Approximate values: calculated results with some random noise added.

Applied to rhombohedral Ga2O3(0001) with a hexagonal BN(0001) overlayer, approximate r²SCAN+rVV10 with HSE06 band edges gives the valence band lineup (film measured from the substrate) as about -0.43 eV.
With exchange and correlation described by approximate r²SCAN+rVV10 with HSE06 band edges, the valence band lineup (film measured from the substrate) for SiO2(001) (P41212) with a tetragonal Ba2HfS4(001) overlayer is 2.65 eV.
Approximate r²SCAN+rVV10 with HSE06 band edges | cubic GaP(110) with a stannite Cu2CdSnTe4(101) overlayer | valence band lineup (film measured from the substrate) | about 1.2 eV
Turning to cubic ZrO2(111) with a cubic MgS(100) overlayer, the approximate r²SCAN+rVV10 with HSE06 band edges valence band lineup (film measured from the substrate) amounts to about 1.38 eV.
If you need the valence band lineup (film measured from the substrate) for hexagonal MoSe2(0001) with a rocksaline MgMoN2(0001) overlayer, approximate r²SCAN+rVV10 with HSE06 band edges gives about 0.9 eV.
In the approximate r²SCAN+rVV10 with HSE06 band edges description of orthorhombic Te2SO7(010) with a tetragonal BaHfN2(001) overlayer, the valence band lineup (film measured from the substrate) is 1.95 eV.
The approximate r²SCAN+rVV10 with HSE06 band edges valence band lineup (film measured from the substrate) for Pmn21 Cu3AsS4(110) on P63mc AlN(10-10) is about 2.08 eV.
Checked the approximate r²SCAN+rVV10 with HSE06 band edges valence band lineup (film measured from the substrate) for Pnma Sr2Si(100) on R-3c LaAlO3(0001) and got about 4.92 eV.
Within approximate r²SCAN+rVV10 with HSE06 band edges, the valence band lineup (film measured from the substrate) for rhombohedral LaAlO3(01-12) with a cubic MnSe(100) overlayer comes to 3.93 eV.
Applied to rhombohedral PrAlO3(10-14) with a monoclinic SrNb2O6(010) overlayer (remark: 4f levels left out), approximate r²SCAN+rVV10 with HSE06 band edges gives the valence band lineup (film measured from the substrate) as about -0.1 eV.
For the valence band lineup (film measured from the substrate) of monoclinic Nb2O5(100) with a monoclinic Te2O5(001) overlayer, approximate r²SCAN+rVV10 with HSE06 band edges yields about 0.68 eV.
Our approximate r²SCAN+rVV10 with HSE06 band edges estimate of the valence band lineup (film measured from the substrate) for rhombohedral RbDyO2(0001) with an orthorhombic InGaN2(100) [wurtzite (11-20)] overlayer (remark: 4f levels left out) is about -1.41 eV.
